ML estimates (not first-principles results).

tetragonal TlSc$_4$ in I4/mmm by ML-r2SCAN → elastic constant (C11) 106 GPa
trigonal Cr$_3$La$_2$SrO$_9$ in P$\bar{3}$m1 by ML-r2SCAN+U → elastic constant (C11) 337 GPa
hexagonal Ta$_3$ZrLaO$_{11}$ in P6$_3$22 by ML-r2SCAN → elastic constant (C11) 245 GPa
orthorhombic Mn$_9$Pd$_2$Y$_3$ in Immm by ML-r2SCAN → elastic constant (C11) 141 GPa